Machine-learning estimates, not calculations

estimated r2SCAN+rVV10 predicts that cubic Rb2PtCl6(110) with a tetragonal LaOF(101) overlayer has a work of separation of 0.25 J/m². estimated r2SCAN+rVV10 gives orthorhombic Ag3AsS4(010) with a cubic LiGa(111) overlayer (remark: this method failed a lab check: work of separation) a work of separation of 1.53 J/m². estimated r2SCAN+rVV10 predicts that cubic Cu(110) with a cubic Na(100) overlayer has a work of separation of 1.28 J/m². estimated r2SCAN+rVV10 gives cubic LaS(100) with a cubic Ta(100) overlayer a work of separation of 1.86 J/m². estimated r2SCAN+rVV10 predicts that Pm-3m HoMg(100) on F-43m BN(111)A (remark: this method failed a lab check: work of separation) has a work of separation of 3.43 J/m². estimated r2SCAN+rVV10 gives rhombohedral Ni3C(10-14) with a hexagonal Nb2GaC(10-10) overlayer a work of separation of 2.64 J/m². estimated r2SCAN+rVV10 gives Hf(0001) on LaGaO3(010) (orthorhombic perovskite structure) (remark: this method failed a lab check: a work of adhesion's change between two substrates) a work of separation of 4.02 J/m². estimated r2SCAN+rVV10 gives rhombohedral InF3(01-12) with a monoclinic MoO2(010) overlayer (remark: this method failed a lab check: work of separation) a work of separation of 1.51 J/m². estimated r2SCAN+rVV10 gives P63/mmc PtSn(10-11) on P-62m Pt2Ge(10-10) a work of separation of 2.74 J/m². estimated r2SCAN+rVV10 gives P4/mcc NbTe4(110) on Fd-3m TiW(100) [bcc (100)] a work of separation of 2.87 J/m². estimated r2SCAN+rVV10 gives cubic C(100) with a cubic MgSe2(100) overlayer a work of separation of 2.03 J/m². estimated r2SCAN+rVV10 gives cubic Pt(100) with a cubic Sc3InN(100) overlayer a work of separation of 5.1 J/m².